compound & functional & dens. [g/cm^3] \\
\hline
amorphous Ge0.12Sb0.07Se0.81 & an ML model of a learned potential & 4.2 \\